{"compound": "Ag4 As3 Ba2 Sb1", "space_group": "P-4m2", "method": "ML-hybrid DFT (HSE06)", "predicted band gap [eV]": 0.00}
{"compound": "F4 La1 O1 Rh1", "space_group": "R3", "method": "ML-hybrid DFT (HSE06)", "electronic contribution to the dielectric constant": 3.38}
{"compound": "(100)-oriented Cs1 S2 Sb1 surface", "space_group": "Pbcm", "method": "ML-r2SCAN+rVV10", "ionization potential [eV]": 4.73}
{"compound": "Ce1 Gd3 O6", "space_group": "Ia-3", "method": "ML-DFT (r2SCAN)", "K_0 [GPa]": 137}
{"compound": "Gd2 Ni1 O4", "space_group": "P4_2/ncm", "method": "ML-r2SCAN+U", "shear modulus G [GPa]": 59}
{"compound": "film of FePt(001) on Sr2Si(001)", "method": "ML-r2SCAN+rVV10", "remark": "this method failed a lab check", "work of separation W_sep [J/m²]": 2.43}
{"compound": "interface of Mg0.9375Hg0.0625S with Si0.0625Ge0.84375Sn0.09375 on a (110) Ge substrate", "method": "ML-HSE06 + spin-orbit coupling", "remark": "this method failed a lab check", "conduction band offset (second layer relative to the first layer) [eV]": -0.32}
{"compound": "(001)-oriented Cs1 F3 H2 Zn2 surface", "space_group": "Pmmn", "method": "ML-DFT (r2SCAN)", "ionization potential [eV]": 4.64}
{"compound": "interface of KSbO3 with Ag0.5K0.5TaO3 on a (001) SrTiO3 substrate", "method": "an ML model of a dielectric-dependent hybrid + spin-orbit coupling", "remark": "this method failed a lab check", "conduction band offset (second layer relative to the first layer) [eV]": 2.70}
{"compound": "1L-MoS2 on a Ta(111) electrode", "method": "ML-r2SCAN+rVV10", "ideal work of separation (unrelaxed) [J/m²]": 2.30}
{"compound": "interface of Pb0.5Ca0.5GeO3 with Na0.5K0.5SbO3 on a (001) KSbO3 substrate", "method": "an ML model of a dielectric-dependent hybrid + spin-orbit coupling", "remark": "this method failed a lab check", "valence band offset (first layer relative to the second layer) [eV]": 1.47}
{"compound": "K1 Na1 Nb2 O6", "space_group": "Pm", "method": "ML-DFT (r2SCAN)", "predicted band gap [eV]": 2.45}
{"compound": "Ga2 Se1 Si1", "space_group": "I-42d", "method": "ML-HSE06 + spin-orbit coupling", "conduction-band effective mass [m₀]": 0.30}
{"compound": "Al1 C2 W2 Zr1", "space_group": "P6_3/mmc", "method": "ML-DFT (r2SCAN)", "formation energy from the elements [eV per atom]": -0.38}
{"compound": "HfSnGeO6", "space_group": "P42nm", "system": "Sn on O's site", "method": "ML-hybrid DFT (HSE06)", "remark": "further charges may be stable", "(0/−) CTL above the VBM [eV]": 3.59}
{"compound": "interface between Ir(001) and MoO3(100)", "method": "ML-r2SCAN+rVV10 with HSE06 band edges", "n-type Schottky barrier height [eV]": 0.38}